Estimates for ideal, clean interfaces

Task: estimate the ML-predicted r2SCAN+rVV10 result for cubic ScSe(100) with an orthorhombic Cr3C2(001) overlayer.
Answer: work of separation W_sep 2.32 J/m2

Task: estimate the ML-predicted r2SCAN+rVV10 result for P42/mnm V8N(100) on I4/mmm NbPd3(001).
Answer: work of separation W_sep 5.18 J/m2

Task: estimate the ML-predicted r2SCAN+rVV10 result for cubic ScPdSb(110) with a cubic CdTe(100) overlayer.
Answer: work of separation W_sep 1.23 J/m2

Q: What does ML-predicted r2SCAN+rVV10 give for Im-3m Ir3Ge7(110) on Cmcm CaPtO3(110) (remark: this method failed a lab check: work of separation)?
A: The work of separation W_sep is 2.72 J/m2.